| Compound | Space group | Method | Optical reflectivity R at 650 nm [%] |
|---|---|---|---|
| orthorhombic Ag2PtBa | Cmmm, no. 65 | ML-r²SCAN+rVV10 | 45.7 |